Machine-learning estimates for real and hypothetical materials (not calculations).

cubic Au(110)/cubic MgSe(100) was studied in ML-r2SCAN+rVV10 with HSE06 band edges (remark: this method failed a lab check), where its hole barrier equals 1.5 eV.

Within ML-r2SCAN+rVV10 with HSE06 band edges, cubic Mo(110)/cubic ZnGa₂O₄(110) (remark: this method failed a lab check) is found to have a hole barrier of 3.7 eV.

Within ML-r2SCAN+rVV10 with HSE06 band edges, cubic PrPt₂(100)/tetragonal Ba₂ZrS₄(001) (remark: this method failed a lab check; 4f levels left out) is found to have a hole barrier of 2.1 eV.

cubic YPd₃(100)/cubic MgSe₂(100) was studied in ML-r2SCAN+rVV10 with HSE06 band edges (remark: this method failed a lab check), where its hole barrier equals 1.1 eV.